Machine-learning estimates, not calculations

With ML-predicted DFT (r2SCAN), we obtain for interstitial Cr diffusion in hafnium dioxide (space group P21/c) (monoclinic, neutral charge state) a migration barrier of 2.54 eV.